Estimates for ideal, clean interfaces

Task: estimate the ML-r2SCAN+rVV10 result for the trigonal Ta2C(10-10)/cubic MgAg(110) interface.
Answer: work of separation 3 J/m²